Output of a DFT surrogate for real and hypothetical materials

[ML-r2SCAN+U and HSE06] Ba2PrGa3O8 in P2_1: elastic constant (C11) = 141 GPa
[ML-r²SCAN] Ca2PdAl3 in P6_3/mmc: elastic constant (C11) = 129 GPa
[ML-r²SCAN] half-Heusler ErPtSb: elastic constant (C11) = 185 GPa
[ML-r2SCAN+U] Sr2MnWO6 in P4/mmm: elastic constant (C11) = 275 GPa
[ML-r²SCAN] Ca2C12As in P-3m1: elastic constant (C11) = 454 GPa
[ML-r²SCAN] SrMg2Au4 in I4/mmm: elastic constant (C11) = 120 GPa
[ML-r²SCAN] Sr2Al2Se5 in C2/c: elastic constant (C11) = 64 GPa
[ML-r²SCAN] Ag6Au5Bi in Cmmm: elastic constant (C11) = 146 GPa
[ML-r²SCAN] YAuAl4Ge2 in R-3m: elastic constant (C11) = 169 GPa
[ML-r2SCAN+U] SrB2Cd2O7 in I4/mmm: elastic constant (C11) = 185 GPa
[ML-r²SCAN] IrPGa2 in C2/m: elastic constant (C11) = 216 GPa
[ML-r²SCAN] Zr11Rh5B26 in P-6m2: elastic constant (C11) = 494 GPa
[ML-r²SCAN] Cd8N4Se in F-43m: elastic constant (C11) = 96 GPa
[ML-r²SCAN] Cs4SnNd2F14 in P-1: elastic constant (C11) = 57 GPa
[ML-r²SCAN] Y6Rh2Zn in Immm: elastic constant (C11) = 95 GPa
[ML-r²SCAN] Nb6InSn in Amm2: elastic constant (C11) = 251 GPa